Machine-learning estimates, not calculations

Compound, Space group, Case, Theory, Remark, Result
SiC, P63mc, "vacancy-mediated Ba_C (V_C partner), q = +2, 4H", surrogate r2SCAN, -, migration barrier 4.92 eV
wurtzite AlN, -, "nearest-neighbor pair of an extra, interstitial K atom and B substituting for Al", surrogate HSE06, -, binding energy at E_F = the conduction band's bottom 1.04 eV
wurtzite BeO, -, "complex of a missing Be atom and an extra, interstitial K atom", ML-estimated HSE06, shallow levels aren't counted, +1/0 ionization level above the VBM 1.13 eV
corundum (Al2O3), -, Hf on Al's site next to Nb on Al's site, ML-estimated HSE06, -, complex binding energy with E_F at mid-gap -0.2 eV
zinc-blende GaP, -, substitutional oxygen impurity at the phosphorus site complexed with the vanadium interstitial, ML-predicted hybrid DFT (HSE06), shallow levels aren't counted, ε(0/−) − Ev 2.06 eV
rutile SnO2, P42/mnm, Na_Sn substitutional defect immediately neighbouring Ca on the Sn sublattice, surrogate HSE06, shallow levels aren't counted, transition level above valence band (-2/-3) 1.97 eV
HfZrO4, Pc, "B substituting for Hf beside an Al_Zr substitution, an ordered alloy", ML-estimated HSE06, -, binding energy at E_F = the conduction band's bottom 0.02 eV
HfO2, Pca21, "migration of interstitial Br, polar orthorhombic, charge +3", ML-estimated r2SCAN, -, hopping barrier for long-range diffusion 1.62 eV